## Ti2MnAuRh2Al2 [P-4m2]
ML-r²SCAN results
resistivity times mean free path along worst axis: 21.8 ×10⁻¹⁶ Ω m²

## Fe4Ir2Zn [C2/m]
ML-r²SCAN results
resistivity times mean free path along worst axis: 17.1 ×10⁻¹⁶ Ω m²

## Sn2Pd3Ag3 [Immm]
ML-r²SCAN results
resistivity times mean free path along worst axis: 16.3 ×10⁻¹⁶ Ω m²

## orthorhombic Ta₅Re₃Si₂Tc₃O₁₅ [Fddd, no. 70]
ML-r²SCAN results
resistivity times mean free path along worst axis: 143 ×10⁻¹⁶ Ω m²